ML-r²SCAN+rVV10 shifted to the HSE06 gap predicts that trigonal Cd3Ta6SiGe2O17 (P-3m1) has an optical anisotropy Δn (589 nm) of 0.5. ML-r²SCANh predicts that monoclinic Sr8Nb7O28As (Cm) has a net magnetization of 0.00 μ_B/atom. ML-r²SCAN shifted to the HSE06 gap predicts that rhombohedral Rb2MnTe2O6 (R-3m) has an index of refraction along c at a wavelength of 589 nm of 1.8. ML-r²SCAN predicts that cubic Pd2Sn2NpMg2 (F-43m) has a maximum local spin magnetic moment μ_spin within a sphere of 3.6 Bohr magnetons. ML-r²SCAN predicts that orthorhombic WCaAs (Pnma) has an interconnect figure of merit ρλ of 31 ×10⁻¹⁶ Ω m². ML-r²SCAN predicts that La3CoSi4 (P6/mmm) has a maximum local magnetic moment of 1.1 Bohr magnetons. ML-r²SCAN predicts that trigonal V4TaZrSi2 (P3) has a bare Drude plasma energy of 2.3 eV. ML-r²SCAN predicts that TaRhSn (F-43m) has a vibrational Helmholtz free energy at 600 K of -155 meV per atom.